Calculated results with some random noise added

[approximate HSE06] m-HfO2, Sr on Hf's site (remark: the host may rearrange around Sr_Hf(+1); the host may rearrange around Sr_Hf(0)): +1/0 thermodynamic level (from VBM) = 0.72 eV